Surrogate-model predictions

Task: estimate the ML-predicted r2SCAN+rVV10 result for a zinc selenide (110)/silver zinc tin sulfide (001) stack.
Answer: ideal work of separation 0.37 J/m^2

Task: estimate the ML-predicted r2SCAN+rVV10 result for a nickel(II) sulfide (02-21)/dinickel silicide (101) stack.
Answer: ideal work of separation 2.25 J/m^2

Q: What does ML-predicted r2SCAN+rVV10 give for a zinc oxide (10-10)/thallium fluoride (100) stack?
A: The ideal work of separation is 0.52 J/m^2.

Task: estimate the ML-predicted r2SCAN+rVV10 result for R-3m KYS2(0001) on P-4m2 CdZnTe2(100) [zincblende (110)].
Answer: ideal work of separation 0.22 J/m^2

Task: estimate the ML-predicted r2SCAN+rVV10 result for a MgAu (111)/palladium (111) stack.
Answer: ideal work of separation 3.09 J/m^2

Q: What does ML-predicted r2SCAN+rVV10 give for a tantalum arsenide (001)/barium sulfide (100) stack (remark: this method failed a lab check: work of separation)?
A: The ideal work of separation is 1.21 J/m^2.

Task: estimate the ML-predicted r2SCAN+rVV10 result for a V2GaC (0001)/hafnium trisulfide (001) stack (remark: this method failed a lab check: work of separation).
Answer: ideal work of separation 3.38 J/m^2

Q: What does ML-predicted r2SCAN+rVV10 give for an iron (110)/barium orthoplumbate (112) stack (remark: this method failed a lab check: work of separation)?
A: The ideal work of separation is 2.6 J/m^2.

Task: estimate the ML-predicted r2SCAN+rVV10 result for I-42d CaGeN2(110) on P41212 TeO2(110).
Answer: ideal work of separation 1.88 J/m^2

Task: estimate the ML-predicted r2SCAN+rVV10 result for a Mo5Ge3 (101)/AgScO2 (0001) stack (remark: this method failed a lab check: work of separation).
Answer: ideal work of separation 2.58 J/m^2

Task: estimate the ML-predicted r2SCAN+rVV10 result for a LaGa2 (10-12)/Ba3TiS5 (001) stack (remark: this method failed a lab check: work of separation).
Answer: ideal work of separation 1.51 J/m^2

Q: What does ML-predicted r2SCAN+rVV10 give for calcium (001) in contact with BaO-terminated barium stannate (001) (remark: this method failed a lab check: a work of adhesion's change between two substrates)?
A: The ideal work of separation is 0.97 J/m^2.

Task: estimate the ML-predicted r2SCAN+rVV10 result for a thallium bromide (110)/Na2HgO2 (001) stack.
Answer: ideal work of separation 0.34 J/m^2

Task: estimate the ML-predicted r2SCAN+rVV10 result for a thulium (10-10)/lanthanum fluorosulfide (101) stack (remark: this method failed a lab check: work of separation).
Answer: ideal work of separation 2.17 J/m^2

Q: What does ML-predicted r2SCAN+rVV10 give for a hafnium (10-11)/copper monotelluride (001) stack?
A: The ideal work of separation is 2.07 J/m^2.

Q: What does ML-predicted r2SCAN+rVV10 give for P4/nmm TmOI(001) on Pmn21 Cu2CdSiS4(010)?
A: The ideal work of separation is 0.23 J/m^2.

Q: What does ML-predicted r2SCAN+rVV10 give for rhodium (001) in contact with lead(II) oxide (001) (remark: this method failed a lab check: a work of adhesion's change between two substrates)?
A: The ideal work of separation is 1.42 J/m^2.

Q: What does ML-predicted r2SCAN+rVV10 give for a lanthanum monoselenide (100)/rhenium (10-10) stack?
A: The ideal work of separation is 2.67 J/m^2.

Task: estimate the ML-predicted r2SCAN+rVV10 result for an YGe (111)/magnesium (0001) stack.
Answer: ideal work of separation 1.27 J/m^2

Q: What does ML-predicted r2SCAN+rVV10 give for F-43m BeSe(111)A on P63/mmc K3Bi(10-10)?
A: The ideal work of separation is 0.6 J/m^2.

Task: estimate the ML-predicted r2SCAN+rVV10 result for Y(0001) on LaOCl(001) (matlockite structure) (remark: this method failed a lab check: a work of adhesion's change between two substrates).
Answer: ideal work of separation 0.76 J/m^2

Q: What does ML-predicted r2SCAN+rVV10 give for a boron phosphide (100)/Ag2SiS3 (001) stack?
A: The ideal work of separation is 1.95 J/m^2.

Task: estimate the ML-predicted r2SCAN+rVV10 result for a beryllium (0001)/magnesium silicon nitride (100) stack (remark: this method failed a lab check: work of separation).
Answer: ideal work of separation 1.74 J/m^2

Task: estimate the ML-predicted r2SCAN+rVV10 result for a PrMg2 (100)/orthorhombic perovskite barium titanate (100) stack (remark: this method failed a lab check: work of separation).
Answer: ideal work of separation 2.36 J/m^2

Task: estimate the ML-predicted r2SCAN+rVV10 result for a palladium monogermanide (101)/magnesium (0001) stack.
Answer: ideal work of separation 2.12 J/m^2

Task: estimate the ML-predicted r2SCAN+rVV10 result for a PrHg (100)/LaRh2 (100) stack.
Answer: ideal work of separation 3.44 J/m^2

Q: What does ML-predicted r2SCAN+rVV10 give for a zirconium diboride (10-11)/barium sulfide (100) stack (remark: this method failed a lab check: work of separation)?
A: The ideal work of separation is 1.42 J/m^2.

Q: What does ML-predicted r2SCAN+rVV10 give for a MnPd (101)/tantalum diboride (0001) stack?
A: The ideal work of separation is 3.98 J/m^2.

Q: What does ML-predicted r2SCAN+rVV10 give for a monoclinic molybdenum dioxide (10-1)/vanadium (110) stack?
A: The ideal work of separation is 4.6 J/m^2.

Task: estimate the ML-predicted r2SCAN+rVV10 result for a Ti2GaN (0001)/rubidium selenide (110) stack (remark: this method failed a lab check: work of separation).
Answer: ideal work of separation 1.05 J/m^2

Q: What does ML-predicted r2SCAN+rVV10 give for Pnma PtSi(011) on R-3m LiCoO2(0001) (remark: this method failed a lab check: work of separation)?
A: The ideal work of separation is 0.79 J/m^2.

Q: What does ML-predicted r2SCAN+rVV10 give for a Hf5Te4 (110)/iron (110) stack?
A: The ideal work of separation is 2.17 J/m^2.